Surrogate-model predictions

Pm-3m TmMg(110) on Pm-3n Nb3Te(110) was studied in ML-predicted r2SCAN+rVV10, where its work of separation equals 3.13 J/m².

face-centered cubic Rh(111) covered by tetragonal MnIr(101) was studied in ML-predicted r2SCAN+rVV10, where its work of separation equals 5.17 J/m².

cubic TbHg(111) covered by trigonal Co$_2$AlSi$_2$(11-20) was studied in ML-predicted r2SCAN+rVV10, where its work of separation equals 2.47 J/m².

monoclinic Lu$_2$SiO$_5$(20-1) covered by tetragonal Zr$_2$Ni(101) was studied in ML-predicted r2SCAN+rVV10 (remark: this method failed a lab check: work of separation), where its work of separation equals 1.79 J/m².

Within ML-predicted r2SCAN+rVV10, cubic ScPdSb(100) covered by rhombohedral SrNiF$_6$(11-20) is found to have a work of separation of 2.53 J/m².

Within ML-predicted r2SCAN+rVV10, Fd-3m Mg2GeO4(111) on R-3m RbTmO2(0001) is found to have a work of separation of 0.71 J/m².

Within ML-predicted r2SCAN+rVV10, C2/m Pt3Si(11-1) on Pm-3m SrHg(100) is found to have a work of separation of 2.7 J/m².

Within ML-predicted r2SCAN+rVV10, cubic InAs(110) covered by hexagonal Sr(0001) (remark: this method failed a lab check: work of separation) is found to have a work of separation of 1.48 J/m².